Machine-learning estimates, not calculations

## P-3m1 Ta2C(0001)/Pm-3m MgPd(110)
ML-r²SCAN+rVV10 results
work of separation: 3.47 J/m²

## P63/mmc WS2(0001)/Fd-3m Si(110)
ML-r²SCAN+rVV10 results
work of separation: 0.3 J/m²

## IrO2(110) with a Ba(110) overlayer
ML-r²SCAN+rVV10 results
remark: this method has passed no lab check, and failed one on pairs that react
work of separation: 3.47 J/m²

## Pm-3m Ti3AlN(110)/P213 CoSi(100)
ML-r²SCAN+rVV10 results
work of separation: 4.03 J/m²

## Pm-3m PrHg(110) on Cmcm NiB(010)
ML-r²SCAN+rVV10 results
work of separation: 2.43 J/m²

## Fm-3m Cu(110)/P4/mmm Ba2Nb5O9(001)
ML-r²SCAN+rVV10 results
work of separation: 1.47 J/m²

## P63/mmc Ti(0001) on Pnma SrNbO3(101)
ML-r²SCAN+rVV10 results
work of separation: 3.35 J/m²

## R-3m Y2C(10-14) on Pm-3n Nb3Au(100)
ML-r²SCAN+rVV10 results
work of separation: 2.87 J/m²

## Fddd TiGe2(111)/F-43m NdPdBi(110)
ML-r²SCAN+rVV10 results
remark: this method failed a lab check: work of separation
work of separation: 1.64 J/m²

## I41md TaAs(001) on P63mc MgTe(11-20)
ML-r²SCAN+rVV10 results
remark: this method failed a lab check: work of separation
work of separation: 1.5 J/m²

## Fd-3m NdPt2(100)/Immm Li2PdO2(001)
ML-r²SCAN+rVV10 results
remark: this method failed a lab check: work of separation
work of separation: 1.58 J/m²

## R-3m RbYS2(11-20)/P63/mmc GaS(0001)
ML-r²SCAN+rVV10 results
work of separation: 0.27 J/m²

## Pm-3m ScPt3(100)/C2/m Ni3Sn4(100)
ML-r²SCAN+rVV10 results
work of separation: 3.41 J/m²

## P6/mmm LaGa2(10-12)/Pm-3m Cu3Au(100)
ML-r²SCAN+rVV10 results
work of separation: 2.64 J/m²

## P-6m2 WC(10-11)/Ibam Ti6Ge5(010)
ML-r²SCAN+rVV10 results
work of separation: 3.79 J/m²

## Pm-3m LaSn3(100) on F-43m ZnS(100)
ML-r²SCAN+rVV10 results
remark: this method failed a lab check: work of separation
work of separation: 1.18 J/m²

## R-3m AgScO2(11-20)/P-3m1 MgCl2(0001)
ML-r²SCAN+rVV10 results
work of separation: 0.31 J/m²

## P63/mmc BaAgP(10-10) on F-43m CdTe(110)
ML-r²SCAN+rVV10 results
work of separation: 0.55 J/m²

## R-3m NaTmS2(0001) on P-3m1 SrMg2As2(0001)
ML-r²SCAN+rVV10 results
work of separation: 0.6 J/m²

## TiC(110) with a Ni(111) overlayer
ML-r²SCAN+rVV10 results
remark: this method has passed no lab check, and failed one on pairs that react
work of separation: 4.84 J/m²

## Cmcm ZrSi(001) on Fm-3m Cu(100)
ML-r²SCAN+rVV10 results
work of separation: 3.05 J/m²

## I4/mcm Mo5Si3(100)/P4/nmm HfSiS(001)
ML-r²SCAN+rVV10 results
work of separation: 2 J/m²

## Fm-3m Pd(111) on F-43m InP(111)A
ML-r²SCAN+rVV10 results
remark: this method failed a lab check: work of separation
work of separation: 2.79 J/m²

## Fd-3m YRh2(111)/P63/mmc Ti2GaN(0001)
ML-r²SCAN+rVV10 results
work of separation: 3.8 J/m²